Within ML-r2SCAN+rVV10, P4/nmm CaHCl(001) on P42/mnm MgF2(101) (remark: this method failed a lab check) is found to have an interfacial work of separation of 0.3 J/m².
Within ML-r2SCAN+rVV10, R3c Ag3AsS3(11-20) on P63/mmc WS2(0001) (remark: this method failed a lab check) is found to have an interfacial work of separation of 0.3 J/m².
Within ML-r2SCAN+rVV10, cubic TaN(100) covered by CaO(100), fit 2 (remark: this method failed a lab check) is found to have an interfacial work of separation of 1.0 J/m².
Within ML-r2SCAN+rVV10, ZnSb(001) covered by TiW(100) [bcc (100)] (remark: this method failed a lab check) is found to have an interfacial work of separation of 2.7 J/m².
Ru(0001) covered by YScO3(110) was studied in ML-r2SCAN+rVV10 (remark: this method failed a lab check), where its interfacial work of separation equals 1.8 J/m².
Within ML-r2SCAN+rVV10, SmRh(110) covered by Ni3Se2(10-11), fit 2 (remark: this method failed a lab check) is found to have an interfacial work of separation of 2.2 J/m².
Within ML-r2SCAN+rVV10, AuSn(10-11) covered by ZrOS(110), fit 2 (remark: this method failed a lab check) is found to have an interfacial work of separation of 1.0 J/m².
Within ML-r2SCAN+rVV10, InS(010) covered by KCl(100) (remark: this method failed a lab check) is found to have an interfacial work of separation of 0.2 J/m².
Within ML-r2SCAN+rVV10, Ir2Si(100) covered by hexagonal GaN(11-20) (remark: this method failed a lab check) is found to have an interfacial work of separation of 3.2 J/m².
Within ML-r2SCAN+rVV10, P63/mmc Mg(0001) on Pmc21 ScAlN2(110) [wurtzite (10-10)] (remark: this method failed a lab check) is found to have an interfacial work of separation of 1.3 J/m².
Within ML-r2SCAN+rVV10, VN(100) covered by Re(10-10) (remark: this method failed a lab check) is found to have an interfacial work of separation of 3.1 J/m².
CsHgF3(100) covered by TaC(100) was studied in ML-r2SCAN+rVV10 (remark: this method failed a lab check), where its interfacial work of separation equals 2.5 J/m².